Surrogate-model predictions

formula  theory  remark  work of separation [J/m^2]
cubic GaP(100) covered by B2 YbIn(100)  ML-estimated r2SCAN+rVV10  this method failed a lab check: work of separation  2.68
Ti(0001) deposited on PtCoO2(11−20)  ML-estimated r2SCAN+rVV10  this method has passed no lab check, and failed one on pairs that react  5.2
wurtzite-stannite Cu2HgSiSe4(010) covered by cubic ZrN(100)  ML-estimated r2SCAN+rVV10  this method failed a lab check: work of separation  1.15
CuPd(110) on NbSi2(11−21) (C40 structure)  ML-estimated r2SCAN+rVV10  this method has passed no lab check, and failed one on pairs that react  3.71
hexagonal Nb5N6(10-12) covered by cubic Ir(111)  ML-estimated r2SCAN+rVV10  -  2.98
Ni(111) deposited on Mg-terminated KMgF3(001)  ML-estimated r2SCAN+rVV10  this method failed a lab check: a work of adhesion's change between two substrates  0.59
hexagonal WSe2(0001) covered by orthorhombic Sr2Nb2O7(010)  ML-estimated r2SCAN+rVV10  -  0.31
cubic CdF2(111) covered by trigonal Ho2O2Se(0001)  ML-estimated r2SCAN+rVV10  -  1.6
P63/mmc TaS2(0001) on P63mc ZnO(0001)A  ML-estimated r2SCAN+rVV10  this method failed a lab check: work of separation  1.26
α-B6O(10-11) covered by orthorhombic Nb2C(100)  ML-estimated r2SCAN+rVV10  this method failed a lab check: work of separation  3.65
D8m W5Si3(110) covered by cubic AcH2(110)  ML-estimated r2SCAN+rVV10  -  1.68
TiO2(101) (P42/mnm) covered by hexagonal MgB2(0001)  ML-estimated r2SCAN+rVV10  this method failed a lab check: work of separation  2.27
orthorhombic BeSiN2(100) covered by orthorhombic FeAl3Si2(100)  ML-estimated r2SCAN+rVV10  this method failed a lab check: work of separation  2.63
stannite-type Cu2CdGeTe4(110) covered by tetragonal CrO2(100)  ML-estimated r2SCAN+rVV10  this method failed a lab check: work of separation  1
Pm-3n Nb3Sn(111) on Fm-3m Cs2PbCl6(111)  ML-estimated r2SCAN+rVV10  this method failed a lab check: work of separation  2.23
rhombohedral InF3(10-14) covered by trigonal Mg3Nb6O11(11-20)  ML-estimated r2SCAN+rVV10  -  2.44
Fm-3m Cu(111) on F-43m BeSe(100)  ML-estimated r2SCAN+rVV10  this method failed a lab check: work of separation  1.26
P6/mmm SrAg5(0001) on Im-3m V(100)  ML-estimated r2SCAN+rVV10  -  2.85
cubic CoGa(110) covered by ε-Ni3N(11-21)  ML-estimated r2SCAN+rVV10  -  3.36
P63mc CdSe(10-10) on P42/n Ag4SiO4(101)  ML-estimated r2SCAN+rVV10  -  1.04
P63/mmc Cd(10-10) on Pnma SrZrO3(010)  ML-estimated r2SCAN+rVV10  this method failed a lab check: work of separation  0.8
Bi(0001) deposited on InTaO4(010)  ML-estimated r2SCAN+rVV10  this method failed a lab check: a work of adhesion's change between two substrates  0.49
cubic C(110) covered by tetragonal Pt2Si(101)  ML-estimated r2SCAN+rVV10  this method failed a lab check: work of separation  3.55
monoclinic AlNbO4(001) covered by cubic YZn(110)  ML-estimated r2SCAN+rVV10  this method failed a lab check: work of separation  1.26
polar orthorhombic ZrO2(100) covered by orthorhombic P2O5(100)  ML-estimated r2SCAN+rVV10  -  0.86
cubic LaSn3(110) covered by hexagonal Yb3Si5(10-11)  ML-estimated r2SCAN+rVV10  -  1.54
orthorhombic Sc2Te3(001) covered by rhombohedral RbLaS2(10-14)  ML-estimated r2SCAN+rVV10  -  0.49
cubic TaIr3(100) covered by cubic ZrRu(100)  ML-estimated r2SCAN+rVV10  -  5.33
cubic GaP(100) covered by cubic ZnAl2O4(100)  ML-estimated r2SCAN+rVV10  -  2.43
cubic Na2Se(111) covered by L12 ScRh3(111)  ML-estimated r2SCAN+rVV10  this method failed a lab check: work of separation  0.71
rhombohedral RbLaS2(10-14) covered by α-Al(111)  ML-estimated r2SCAN+rVV10  this method failed a lab check: work of separation  0.56
Fm-3m Cu(111) on Immm V3B4(110)  ML-estimated r2SCAN+rVV10  -  3.79